Calculated results with some random noise added

{"compound": "polar orthorhombic HfO2", "space_group": "Pca21", "system": "F–Ti complex (F_O–Ti_Hf)", "method": "approximate DFT-HSE06", "binding energy (positive if they attract) (F_O(+1) + Ti_Hf(+1) → F_O–Ti_Hf(+2)) [eV]": 0.49}
{"compound": "monoclinic InGaZnO4", "space_group": "P2/m", "system": "Al–N complex (Al_Ga–N_O), ordered arrangement of the alloy atoms", "method": "approximate DFT-HSE06", "binding energy (positive if they attract) (Al_Ga(0) + N_O(0) → Al_Ga–N_O(0)) [eV]": -0.44}
{"compound": "4H-SiC", "system": "O–S complex (O_C–S_C)", "method": "approximate DFT-HSE06", "binding energy (positive if they attract) (Fermi level at mid-gap) [eV]": -0.08}
{"compound": "beta-Ga2O3", "system": "Si–Zn complex (Si_Ga–Zn_Ga)", "method": "approximate DFT-HSE06", "binding energy (positive if they attract) (between neutral defects) [eV]": 4.11}
{"compound": "monoclinic ZrO2", "system": "Sr–Sr complex (Sr_Zr–Sr_Zr)", "method": "approximate DFT-HSE06", "binding energy (positive if they attract) (Fermi level at the conduction band's bottom) [eV]": -0.38}
{"compound": "wurtzite GaN", "space_group": "P63mc", "system": "F–H complex (F_i–H_i)", "method": "approximate DFT-HSE06", "remark": "F_i–H_i can rearrange into a lower defect; F_i can rearrange into a lower defect", "binding energy (positive if they attract) (F_i(0) + H_i(+1) → F_i–H_i(+1)) [eV]": 0.63}
{"compound": "2H-AlN", "system": "B–Li complex (B_Al–Li_Al)", "method": "approximate DFT-HSE06", "remark": "the host may rearrange around B_Al–Li_Al(+2)", "binding energy (positive if they attract) (B_Al(+1) + Li_Al(+1) → B_Al–Li_Al(+2)) [eV]": 0.64}
{"compound": "diamond cubic Si", "space_group": "Fd-3m", "system": "Sn–Ni complex (Sn_Si–Ni_i)", "method": "approximate DFT-HSE06", "remark": "Sn_Si–Ni_i(0) is lower with its parts further apart", "binding energy (positive if they attract) (Sn_Si(0) + Ni_i(0) → Sn_Si–Ni_i(0)) [eV]": -0.15}
{"compound": "zinc-blende GaAs", "space_group": "F-43m", "system": "N–Si complex (N_As–Si_As)", "method": "approximate DFT-HSE06", "binding energy (positive if they attract) (between neutral defects) [eV]": 0.21}
{"compound": "bixbyite Y2O3", "system": "Si–vacancy complex (Si_Y–V_Y)", "method": "approximate DFT-HSE06", "remark": "Si_Y–v_Y(+2) can rearrange into a lower defect; the host may rearrange around Si_Y–v_Y(+2); a lower state of Si_Y–v_Y(+2) may be missing; the host may rearrange around v_Y(+2); a lower state of v_Y(+2) may be missing", "binding energy (positive if they attract) (Fermi level at the host's own trapped hole's level) [eV]": 0.08}
{"compound": "bixbyite In2O3", "space_group": "Ia-3", "system": "Ga on In's site next to N on O's site", "method": "approximate DFT-HSE06", "binding energy (positive if they attract) (Ga_In(0) + N_O(-1) → Ga_In–N_O(-1)) [eV]": -0.34}
{"compound": "low quartz (SiO2)", "system": "Ga–Ga complex (Ga_Si–Ga_Si)", "method": "approximate DFT-HSE06", "binding energy (positive if they attract) (between neutral defects) [eV]": 0.67}
{"compound": "wurtzite ZnO", "system": "F–Sn complex (F_O–Sn_Zn)", "method": "approximate DFT-HSE06", "binding energy (positive if they attract) (F_O(+1) + Sn_Zn(+1) + e⁻ → F_O–Sn_Zn(+1)) [eV]": 0.73}
{"compound": "monoclinic HfZrO4", "space_group": "Pc", "system": "Al–F complex (Al_Zr–F_O), ordered arrangement of the alloy atoms", "method": "approximate DFT-HSE06", "binding energy (positive if they attract) (Al_Zr(-1) + F_O(0) → Al_Zr–F_O(-1)) [eV]": 0.38}